Machine-learning estimates, not calculations

crystal & theory & remark & result \\
\hline
hexagonal TiSe(10-10) on hexagonal Mg(10-10) & ML-estimated r²SCAN+rVV10 & - & work per unit area to separate the interface into two free surfaces 0.93 J/m2 \\
monoclinic Nb6C5(110) on AlB2-type YSi2(11-20) & ML-estimated r²SCAN+rVV10 & - & work per unit area to separate the interface into two free surfaces 2.41 J/m2 \\
hexagonal InGaO3(0001) on rhombohedral RbNdO2(10-14) & ML-estimated r²SCAN+rVV10 & - & work per unit area to separate the interface into two free surfaces 1.31 J/m2 \\
α-SrUO4(01-12) on trigonal CaIr2P2(0001) & ML-estimated r²SCAN+rVV10 & - & work per unit area to separate the interface into two free surfaces 1.19 J/m2 \\
Pm-3m NiAl(110) on Pmmn RuB2(100) & ML-estimated r²SCAN+rVV10 & - & work per unit area to separate the interface into two free surfaces 3.73 J/m2 \\
P6/mmm HfB2(10-11) on I4/mmm WSi2(001) & ML-estimated r²SCAN+rVV10 & - & work per unit area to separate the interface into two free surfaces 3.45 J/m2 \\
delafossite PtCoO2(0001) on monoclinic ZrTe3(001) & ML-estimated r²SCAN+rVV10 & - & work per unit area to separate the interface into two free surfaces 2.64 J/m2 \\
Pt(001) on C(111) (diamond structure) & ML-estimated r²SCAN+rVV10 & this method failed its lab check & reversible work per unit area to separate the interface into two free surfaces 2.27 J/m2 \\
rock-salt InTe(100) on cubic KZnF3(110) & ML-estimated r²SCAN+rVV10 & this method failed a lab check: work of separation & work per unit area to separate the interface into two free surfaces 0.38 J/m2 \\
monoclinic LaVO4(010) on tetragonal InGaP2(112) [zincblende (110)] & ML-estimated r²SCAN+rVV10 & - & work per unit area to separate the interface into two free surfaces 0.84 J/m2 \\
Ni(111) on NiGe(011) (MnP type) & ML-estimated r²SCAN+rVV10 & this method has passed no lab check, and failed one on pairs that react & reversible work per unit area to separate the interface into two free surfaces 3.11 J/m2 \\
tetragonal Ba4Sb2O(001) on cubic Cs2PtCl6(111) & ML-estimated r²SCAN+rVV10 & - & work per unit area to separate the interface into two free surfaces 0.53 J/m2 \\
tetragonal V3B2(100) on orthorhombic In4Se3(010) & ML-estimated r²SCAN+rVV10 & this method failed a lab check: work of separation & work per unit area to separate the interface into two free surfaces 2.03 J/m2 \\
hexagonal Mg(10-10) on orthorhombic PtSi(100) & ML-estimated r²SCAN+rVV10 & - & work per unit area to separate the interface into two free surfaces 2.41 J/m2 \\
Ta(110) on RuO2(100) (rutile type) & ML-estimated r²SCAN+rVV10 & this method has passed no lab check, and failed one on pairs that react & reversible work per unit area to separate the interface into two free surfaces 5.25 J/m2 \\
cubic CdTe(110) on orthorhombic Ag3PS4(100) & ML-estimated r²SCAN+rVV10 & - & work per unit area to separate the interface into two free surfaces 0.54 J/m2 \\
tetragonal CuAu(110) on stannite Ag2ZnSnS4(103) & ML-estimated r²SCAN+rVV10 & this method failed a lab check: work of separation & work per unit area to separate the interface into two free surfaces 1.35 J/m2 \\
hexagonal Ti(10-10) on tetragonal Ca4As2O(001) & ML-estimated r²SCAN+rVV10 & this method failed a lab check: work of separation & work per unit area to separate the interface into two free surfaces 1.91 J/m2 \\
rhombohedral RbDyS2(10-11) on rock-salt KF(100) & ML-estimated r²SCAN+rVV10 & - & work per unit area to separate the interface into two free surfaces 0.27 J/m2 \\
rhombohedral Pd20Te7(11-20) on tetragonal PaAs2(001) & ML-estimated r²SCAN+rVV10 & - & work per unit area to separate the interface into two free surfaces 1.71 J/m2 \\
hexagonal Ti(10-11) on 4H SiC(0001)A & ML-estimated r²SCAN+rVV10 & this method failed a lab check: work of separation & work per unit area to separate the interface into two free surfaces 6.72 J/m2 \\
orthorhombic Cr3C2(100) on WC-type MoP(0001) & ML-estimated r²SCAN+rVV10 & - & work per unit area to separate the interface into two free surfaces 5.35 J/m2 \\
R3m Sb2TeSe2(0001) on C2/m As2Te3(001) & ML-estimated r²SCAN+rVV10 & - & work per unit area to separate the interface into two free surfaces 0.28 J/m2 \\
Fm-3m LuS(100) on P63/mmc TiSe(10-10) & ML-estimated r²SCAN+rVV10 & - & work per unit area to separate the interface into two free surfaces 0.81 J/m2 \\
cubic YPo(100) on monoclinic Cu2GeS3(010) & ML-estimated r²SCAN+rVV10 & this method failed a lab check: work of separation & work per unit area to separate the interface into two free surfaces 1.64 J/m2 \\
Pnma NdBO3(100) on R-3 ZnPdF6(0001) & ML-estimated r²SCAN+rVV10 & - & work per unit area to separate the interface into two free surfaces 1.49 J/m2 \\
β-Ta2N(11-2-1) on orthorhombic CaTi2O4(001) & ML-estimated r²SCAN+rVV10 & - & work per unit area to separate the interface into two free surfaces 2.43 J/m2 \\
Fm-3m LaTe(100) on I-4 ZnIn2Te4(100) & ML-estimated r²SCAN+rVV10 & this method failed a lab check: work of separation & work per unit area to separate the interface into two free surfaces 0.87 J/m2 \\
β-TeO3(01-12) on orthorhombic Ca2Ge(001) & ML-estimated r²SCAN+rVV10 & - & work per unit area to separate the interface into two free surfaces 4.79 J/m2 \\
cubic NdSe(100) on monoclinic Ni3Sn4(100) & ML-estimated r²SCAN+rVV10 & - & work per unit area to separate the interface into two free surfaces 2.01 J/m2 \\
P-3m1 La2O2Se(0001) on P-1 Ca2V2O7(101) & ML-estimated r²SCAN+rVV10 & - & work per unit area to separate the interface into two free surfaces 0.84 J/m2 \\
L10 NbIr(100) on tetragonal Zr3Te(110) & ML-estimated r²SCAN+rVV10 & - & work per unit area to separate the interface into two free surfaces 5.81 J/m2 \\